Task: estimate the ML-DFT-r2SCAN result for amorphous W65Lu25Zn10 oxide (remark: a learned potential made the glass).
Answer: static relative permittivity 11

Q: What does ML-DFT-r2SCAN give for glassy silicon-nitrogen-oxygen (66 at.% Si, 26 at.% N and 8 at.% O, ρ = 2.878 g/cm³) (remark: a learned potential made the glass)?
A: The static relative permittivity is 15.